Surrogate-model predictions

Calculations on interstitial Ni and the Cu interstitial on neighbouring sites in silicon with ML-HSE06 yield a neutral binding energy of 0.18 eV.

With estimated HSE06, we obtain for P on As's site next to Sn on Ga's site in zinc-blende GaAs in F-43m a pair binding energy (P_As(0) + Sn_Ga(+1) → P_As–Sn_Ga(+1)) of 0.01 eV.

With ML-estimated HSE06, we obtain for a single Cd atom replacing Ga and C at an interstitial site side by side in wurtzite GaN a charge-neutral pair binding energy of 2.44 eV.

With estimated HSE06, we obtain for the Cu_Zr-S_O complex in monoclinic ZrO2 a complex binding energy, Cu_Zr(-1) + S_O(+6) → Cu_Zr–S_O(+5) of 4.21 eV.

Calculations on a complex of P replacing a S atom and an O_i interstitial in 2H-WS2 with surrogate HSE06 yield a charge-neutral pair binding energy of 0.73 eV.

Calculations on the first-neighbour pair formed by an interstitial F atom and an interstitial N atom in 4H-SiC in P63mc with ML-predicted HSE06 yield a binding energy of the neutral pair of 2.77 eV.

With ML-HSE06, we obtain for a single Fe atom replacing Si immediately neighbouring Y at a site normally held by Si in ZrSiO4 in I41/amd a binding energy of the complex formed via Fe_Si(-1) + Y_Si(-1) → Fe_Si–Y_Si(-2) of -0.22 eV.

With ML-HSE06, we obtain for the nearest-neighbour pair of O substituting for Hf and Sn substituting for Hf in m-HfO2 a binding energy (positive if they attract) (Fermi level at mid-gap) of 0.27 eV.

Calculations on Ag on Zn's site next to Ta on Zn's site in B4 ZnO with surrogate HSE06 yield a fixed-charge binding energy (q = +1) of 1.11 eV.

With surrogate HSE06, we obtain for a single Be interstitial paired with one Re atom in place of a host W atom at nearest-neighbour distance in 2H-WSe2 a neutral binding energy of 0.46 eV.

Calculations on a Fe_i interstitial beside a fluorine atom occupying a silicon site in SiGe, ordered as zinc blende (the real alloy is random) with ML-HSE06 yield a charge-conserving binding energy for F_Si(+1) + Fe_i(+1) → F_Si–Fe_i(+2) of 0.59 eV.

Calculations on a tellurium atom occupying an oxygen site beside nitrogen replacing an oxygen atom in rutile GeO2 in P42/mnm with ML-predicted HSE06 yield a complex binding energy with E_F at the conduction band's bottom of 0.24 eV.

Calculations on a single Cd atom replacing Al with substitutional Be on the Al site as its nearest neighbour in α-Al2O3 in R-3c with ML-HSE06 yield a binding energy at E_F = mid-gap of -0.32 eV.

Calculations on a complex of As replacing an O atom and an extra, interstitial O atom in InGaZnO4 in P2/m (an ordered alloy) with surrogate HSE06 yield a binding energy associated with As_O(+5) + O_i(0) → As_O–O_i(+5) of 1.42 eV.

With ML-estimated HSE06, we obtain for the Sc_Ti-K_i complex in rutile TiO2 a binding energy in the neutral charge state of 3.16 eV.

With ML-HSE06, we obtain for Al on N's site next to interstitial Li in wurtzite AlN a charge-conserving binding energy for Al_N(+2) + Li_i(+1) → Al_N–Li_i(+3) of -0.4 eV.